Machine-learning estimates, not calculations

When P63/mmc Mg(10-10) on Fd-3m LaMg2(100) is calculated with ML-predicted r2SCAN+rVV10, the work of separation is 1.5 J/m². When Pnnm Zr2Se(100) on P4/mmm MnPd(110) is calculated with ML-predicted r2SCAN+rVV10, the work of separation is 2.37 J/m². When Pnma ZrPtGe(001) on P63/mmc Zn(0001) is calculated with ML-predicted r2SCAN+rVV10, the work of separation is 2.24 J/m². We ran ML-predicted r2SCAN+rVV10 on cubic YPt<sub>3</sub>(100) deposited on defect chalcopyrite ZnAl<sub>2</sub>Te<sub>4</sub>(100) (remark: this method failed a lab check: work of separation) and found that its work of separation is 2.32 J/m². When orthorhombic PdSi(101) deposited on tetragonal Hf<sub>2</sub>Si(211) is calculated with ML-predicted r2SCAN+rVV10, the work of separation is 3.23 J/m². We ran ML-predicted r2SCAN+rVV10 on TiSi<sub>2</sub>(001) (Fddd) deposited on rhombohedral BaGeF<sub>6</sub>(11-20) (remark: this method failed a lab check: work of separation) and found that its work of separation is 0.67 J/m². When Pnma Ni2Si(001) on I4/m Nb5Te4(110) is calculated with ML-predicted r2SCAN+rVV10, the work of separation is 1.75 J/m². When Pm-3m TiIr3(100) on Fd-3m YNi2(100) is calculated with ML-predicted r2SCAN+rVV10, the work of separation is 4.3 J/m². When tetragonal MgF<sub>2</sub>(100) deposited on cubic BeSe(110) is calculated with ML-predicted r2SCAN+rVV10, the work of separation is 0.87 J/m². When tetragonal Sn(100) deposited on tetragonal Ca<sub>2</sub>ZnN<sub>2</sub>(110) is calculated with ML-predicted r2SCAN+rVV10 (remark: this method failed a lab check: work of separation), the work of separation is 1.1 J/m². When P2/c YTaO4(010) on F-43m VFeSb(110) is calculated with ML-predicted r2SCAN+rVV10, the work of separation is 1.02 J/m². When bcc Nb(100) deposited on pyrochlore Gd<sub>2</sub>Ti<sub>2</sub>O<sub>7</sub>(100) is calculated with ML-predicted r2SCAN+rVV10 (remark: this method failed a lab check: work of separation), the work of separation is 1.94 J/m². We ran ML-predicted r2SCAN+rVV10 on rock-salt NiO(100) deposited on chalcopyrite AgAlTe<sub>2</sub>(101) and found that its work of separation is 0.62 J/m². When rhombohedral KSmS<sub>2</sub>(10-14) deposited on stannite Cu<sub>2</sub>CdGeTe<sub>4</sub>(110) is calculated with ML-predicted r2SCAN+rVV10, the work of separation is 0.49 J/m². We ran ML-predicted r2SCAN+rVV10 on R-3m Y2C(10-14) on Im-3m Na(111) and found that its work of separation is 0.69 J/m². When monoclinic Ga<sub>4</sub>GeO<sub>8</sub>(20-1) deposited on cubic CaSe(100) is calculated with ML-predicted r2SCAN+rVV10, the work of separation is 0.52 J/m². We ran ML-predicted r2SCAN+rVV10 on rhombohedral PtTe(0001) deposited on tetragonal CuGaSe<sub>2</sub>(110) (remark: this method failed a lab check: work of separation) and found that its work of separation is 0.31 J/m². When α-Pt<sub>2</sub>Si(101) deposited on hexagonal NbSe<sub>2</sub>(0001) is calculated with ML-predicted r2SCAN+rVV10, the work of separation is 1.13 J/m². When fcc Cu(111) deposited on monoclinic ZrS<sub>3</sub>(001) is calculated with ML-predicted r2SCAN+rVV10 (remark: this method failed a lab check: work of separation), the work of separation is 1.18 J/m². We ran ML-predicted r2SCAN+rVV10 on D022 NbGa<sub>3</sub>(112) deposited on cubic AlP(110) (remark: this method failed a lab check: work of separation) and found that its work of separation is 1.52 J/m². We ran ML-predicted r2SCAN+rVV10 on hexagonal MgB<sub>2</sub>(10-10) deposited on tetragonal NbP(103) and found that its work of separation is 3.18 J/m². We ran ML-predicted r2SCAN+rVV10 on orthorhombic Fe<sub>3</sub>Al<sub>2</sub>Si<sub>4</sub>(010) deposited on orthorhombic Sr<sub>2</sub>SnS<sub>4</sub>(100) (remark: this method failed a lab check: work of separation) and found that its work of separation is 1.51 J/m². When P63/mmc Tc(0001) on P-3m1 Ge2As2Te5(0001) is calculated with ML-predicted r2SCAN+rVV10 (remark: this method failed a lab check: work of separation), the work of separation is 1.86 J/m². We ran ML-predicted r2SCAN+rVV10 on cubic NdSe(100) deposited on fcc Al(100) and found that its work of separation is 1.32 J/m². We ran ML-predicted r2SCAN+rVV10 on Fd-3m Si(111) on C2/c YNbO4(22-1) and found that its work of separation is 1.8 J/m². When cubic Co<sub>2</sub>MnSi(110) deposited on tetragonal BaTe<sub>3</sub>(001) is calculated with ML-predicted r2SCAN+rVV10 (remark: this method failed a lab check: work of separation), the work of separation is 1.55 J/m². When P-3m1 CaI2(0001) on Pbcn Rh2O3(100) is calculated with ML-predicted r2SCAN+rVV10, the work of separation is 0.53 J/m². We ran ML-predicted r2SCAN+rVV10 on orthorhombic PdSi(101) deposited on cubic TaC(100) and found that its work of separation is 1.92 J/m². We ran ML-predicted r2SCAN+rVV10 on bcc K(100) deposited on cubic GaAs(110) (remark: this method failed a lab check: work of separation) and found that its work of separation is 0.79 J/m². When P6422 TaSi2(10-10) on P-31m Ta2N(0001) is calculated with ML-predicted r2SCAN+rVV10, the work of separation is 4.47 J/m². We ran ML-predicted r2SCAN+rVV10 on hexagonal TiB<sub>2</sub>(10-12) deposited on monoclinic Ni<sub>3</sub>Sn<sub>4</sub>(001) and found that its work of separation is 3.15 J/m². We ran ML-predicted r2SCAN+rVV10 on cubic ZrB<sub>12</sub>(111) deposited on γ′-Cu<sub>3</sub>Al(100) and found that its work of separation is 3.87 J/m².